About these data: all values are estimated by a machine-learned model of the named method and are neither calculated nor measured. Some random noise has been added.

The segregation energy (minimum dopant energy over interface sites minus its energy within the semiconductor) for the Na_i defect at the buried interface of Ni2Ga3 (relaxed from COD 7221118)-covered Si(110) (remark: an idealized interface), according to surrogate r2SCAN, is -1.44 eV.
Q: What is the surrogate HSE06 binding energy (drop in energy from two distant neutral defects to one neutral pair) for a single S atom replacing O in the first coordination shell of As occupying one O site in α-Al2O3? A: 1.0 eV.
With the surrogate HSE06 functional, the pair binding energy (neutral charge states, negative if unbound) for one Sb atom in place of a host O atom paired with an interstitial Cr atom at nearest-neighbour distance in CeO2 (Fm-3m) works out to 2.00 eV.
Turning to interstitial Cr attached to the Se3V cluster in Ge, the surrogate HSE06 trap binding energy (last interstitial only, all species neutral, positive if trapped) amounts to about 1.4 eV.
Modelling the Ru(0001)/matlockite-type BiOCl(001) interface with N at a coverage of 0.46 ML (remark: this method failed a lab check: a work of adhesion's change between two substrates) with surrogate r2SCAN+rVV10, one finds that the relaxed adhesion energy (work per area to split the interface, minimized over which surface keeps the impurity) is 0.3 J/m².
For a pair of adjacent defects in tetragonal SrTiO3 comprising the N_i defect and substitutional As on the O site, we find the surrogate HSE06 neutral complex binding energy to be 2.6 eV.
Surrogate HSE06 | the 1NN complex of substitutional B on the Si site with a single Ni atom replacing Si in silicon (remark: all defects neutral) | defect-pair binding energy | -0.43 eV
Surrogate HSE06 predicts the neutral-pair binding energy (positive when the pair is more stable than its separate neutral parts) for Au on the Ce sublattice with the Ti_i defect as its nearest neighbour in CeO2 to be 5.3 eV.
The surrogate r2SCAN+rVV10 number for the film-substrate work of separation (including relaxation, with the impurity remaining on the surface where it is more stable) of Ir(111) on ZnO(10-10) (wurtzite structure) with S at an areal density of 9.0 nm^-2 where the two meet (remark: this method failed a lab check: a work of adhesion's change between two substrates) is about 0.6 J/m².
Modelling W on the Si sublattice and one S atom in an interstitial position side by side in SiGe, ordered as zinc blende (the real alloy is random) (remark: all defects neutral) with surrogate HSE06, one finds that the binding energy is 2.0 eV.
For a single vanadium interstitial at the junction of amorphous Ba0.8La0.2O1.1 and Si(001) (remark: an idealized interface; a learned potential made the glass), the energy of segregation (dopant at the optimal interface site minus dopant in the semiconductor) expected from surrogate r2SCAN is -0.73 eV.
Estimated energy of segregation (dopant at the optimal interface site minus dopant in the semiconductor) for Ga at a site normally held by Si at the interface between Mo3Ga and Si(111) (remark: an idealized interface) (surrogate r2SCAN): -0.98 eV.
